Approximate values: calculated results with some random noise added.

The approximate HSE functional places the complex binding energy (positive = bound) for neutral pair from neutral constituents for the (N_i–Se_Si) defect complex in elemental silicon-I at about 0.92 eV.
Estimated valence-band offset (SnWO4 minus NaN3) for SnWO4 (010) on a NaN3 (01-12) substrate (approximate r2SCAN+rVV10 with HSE06 band edges): about 0.6 eV.
The approximate r²SCAN result for the minimum segregation energy of Sb solute in Co at 650 K is about -1.21 eV.
The approximate r2SCAN+rVV10 with HSE06 band edges data give the Φ_Bn for Fe(110) on CaO(001) (rock salt structure) as about 1.4 eV.
If you need the (−5/−4) defect level above the top of the valence band for the (W_Hf–La_Zr) defect complex in HfZrO4 (hafnium zirconate) (#7, chemically ordered alloy) (remark: some electrons of La_Zr–W_Hf(-4) may be the host's own; some electrons of La_Zr–W_Hf(-5) may be the host's own; La_Zr–W_Hf(-5) may not be converged), approximate HSE gives 5.84 eV.
